## TiAl3 deposited on GaN(10-10)
ML-r2SCAN with HSE06 band edges results
remark: this method failed a lab check
electron barrier: 0.61 eV

## AuSn deposited on AlGaAs2(110)
ML-r2SCAN with HSE06 band edges results
remark: this method failed a lab check
electron barrier: 1.07 eV

## ScGe on 4H-SiC(0001)
ML-r2SCAN with HSE06 band edges results
remark: this method failed a lab check
electron barrier: 1.18 eV

## ErGa2 deposited on β-Ga2O3(001)
ML-r2SCAN with HSE06 band edges results
remark: this method failed a lab check; 4f levels left out
electron barrier: -0.09 eV

## TiOs on 4H-SiC(000-1)
ML-r2SCAN with HSE06 band edges results
remark: this method failed a lab check
electron barrier: 1.71 eV

## Ca5Ge3 deposited on AlN(10-10)
ML-r2SCAN with HSE06 band edges results
remark: this method failed a lab check
electron barrier: 2.53 eV

## YZn3 deposited on GaN(0001)
ML-r2SCAN with HSE06 band edges results
remark: this method failed a lab check
electron barrier: 0.93 eV

## NiAl deposited on AlGaSb2(001)
ML-r2SCAN with HSE06 band edges results
remark: this method failed a lab check
electron barrier: 0.43 eV

## PdTe2 deposited on Ge(110)
ML-r2SCAN with HSE06 band edges results
remark: this method failed a lab check
electron barrier: 0.57 eV

## Ti2In5 deposited on GaAs(100)
ML-r2SCAN with HSE06 band edges results
remark: this method failed a lab check
electron barrier: 0.54 eV

## TiZn2 deposited on CdSe(0001)
ML-r2SCAN with HSE06 band edges results
remark: this method failed a lab check
electron barrier: -0.47 eV

## Nb6C5 deposited on ZnO(000-1)
ML-r2SCAN with HSE06 band edges results
remark: this method failed a lab check
electron barrier: 0.12 eV

## Mo2B deposited on H-terminated diamond(111)
ML-r2SCAN with HSE06 band edges results
remark: this method failed a lab check
electron barrier: 4.56 eV

## Ni3Ge deposited on c-BN(001)
ML-r2SCAN with HSE06 band edges results
remark: this method failed a lab check
electron barrier: 3.47 eV

## Ta3Au deposited on Si(100)
ML-r2SCAN with HSE06 band edges results
remark: this method failed a lab check
electron barrier: 0.37 eV

## ScRh deposited on GaP(100)
ML-r2SCAN with HSE06 band edges results
remark: this method failed a lab check
electron barrier: 0.90 eV